Surrogate-model predictions

According to estimated r2SCAN+rVV10, a film of Ti3B4(001) on KCuO2(110) (remark: this method failed a lab check: work of separation) has a work of separation of 5.1 J/m².

At the estimated r2SCAN+rVV10 level, P-3m1 Ta2C(0001) on F-43m GaAs(111)B (remark: this method failed a lab check: work of separation) shows a work of separation of 3.4 J/m².

At the estimated r2SCAN+rVV10 level, Fm-3m Li2Se(111) on P63/mmc Al5C3N(0001) shows a work of separation of 0.4 J/m².

According to estimated r2SCAN+rVV10, a film of Au(100) on ZrB12(110) has a work of separation of 3 J/m².

According to estimated r2SCAN+rVV10, a film of TiAl3(112) on InBi(102) has a work of separation of 1.2 J/m².

According to estimated r2SCAN+rVV10, a film of cubic La(110) on BaBiO3(10-1) (remark: this method failed a lab check: work of separation) has a work of separation of 4 J/m².

According to estimated r2SCAN+rVV10, a film of LuMg(100) on Nb3Se4(10-10) has a work of separation of 2 J/m².

According to estimated r2SCAN+rVV10, a film of AlSb(110) on RuSb2(010) has a work of separation of 1.4 J/m².

According to estimated r2SCAN+rVV10, a film of Ni3P(101) on WC(10-11) has a work of separation of 4 J/m².

At the estimated r2SCAN+rVV10 level, a film of Ba3V2O8(01-15) on CuAlTe2(103) shows a work of separation of 0.9 J/m².

At the estimated r2SCAN+rVV10 level, C2/m Pt3Si(11-1) on R3m MoS2(0001) (remark: this method failed a lab check: work of separation) shows a work of separation of 1.1 J/m².

At the estimated r2SCAN+rVV10 level, a film of TiAl(101) on PbTi3O7(001) (remark: this method failed a lab check: work of separation) shows a work of separation of 2.1 J/m².

At the estimated r2SCAN+rVV10 level, a film of CoPt(100) on TaN(10-10) (P-6m2) shows a work of separation of 2.8 J/m².

At the estimated r2SCAN+rVV10 level, R-3m Ba2NF(10-14) on Cmc21 Cs2S3(010) shows a work of separation of 0.5 J/m².

At the estimated r2SCAN+rVV10 level, a film of LaGa2(0001) on BeSe(111)A (remark: this method failed a lab check: work of separation) shows a work of separation of 1.8 J/m².

At the estimated r2SCAN+rVV10 level, TiN(001) on MgCO3(10−14) (calcite structure) (remark: this method failed a lab check: a work of adhesion's change between two substrates) shows a work of separation of 0.6 J/m².

According to estimated r2SCAN+rVV10, a film of Ti2O(0001) on YTaO4(001) (remark: this method failed a lab check: work of separation) has a work of separation of 2.9 J/m².

According to estimated r2SCAN+rVV10, a film of SrAg5(0001) on Ru(0001) has a work of separation of 2.9 J/m².

According to estimated r2SCAN+rVV10, a film of Tc(0001) on MoP(10-11) has a work of separation of 4.5 J/m².

At the estimated r2SCAN+rVV10 level, R-3m Bi2GeTe4(0001) on Fm-3m Cs2TeCl6(111) shows a work of separation of 0.2 J/m².

At the estimated r2SCAN+rVV10 level, a film of Ni(001) on ZrO2(110) (polar orthorhombic hafnia structure) (remark: this method failed a lab check: a work of adhesion's change between two substrates) shows a work of separation of 2.1 J/m².

According to estimated r2SCAN+rVV10, a film of ZrC(100) on Fe3Al2Si4(021) has a work of separation of 2.6 J/m².

According to estimated r2SCAN+rVV10, a film of TiB(210) on NbIr3(100) has a work of separation of 5.1 J/m².

According to estimated r2SCAN+rVV10, a film of IrSi(011) on BaI2(101) (remark: this method failed a lab check: work of separation) has a work of separation of 0.6 J/m².

At the estimated r2SCAN+rVV10 level, Pnma Ni2Si(100) on Fm-3m Ar(110) (remark: this method failed a lab check: work of separation) shows a work of separation of 0.2 J/m².

According to estimated r2SCAN+rVV10, I4/mmm NbPd3(001) on Pnma GdScO3(100) (remark: this method failed a lab check: work of separation) has a work of separation of 2.4 J/m².

According to estimated r2SCAN+rVV10, a film of Rb2Se(110) on YNiSb(110) has a work of separation of 0.9 J/m².

According to estimated r2SCAN+rVV10, a film of Pa(110) on monoclinic Al2O3(100) (remark: this method failed a lab check: work of separation) has a work of separation of 1.3 J/m².

At the estimated r2SCAN+rVV10 level, a film of CuAu(001) on ZnSnAs2(100) (remark: this method failed a lab check: work of separation) shows a work of separation of 2.1 J/m².

According to estimated r2SCAN+rVV10, a film of NbAs(001) on YRh2(110) has a work of separation of 4.2 J/m².

According to estimated r2SCAN+rVV10, a film of Zr3Te(100) on ScAl3(100) has a work of separation of 2.7 J/m².

According to estimated r2SCAN+rVV10, a film of Ni(001) on Mo-terminated Mo2B(001) (CuAl2 type) (remark: this method has passed no lab check, and failed one on pairs that react) has a work of separation of 4.8 J/m².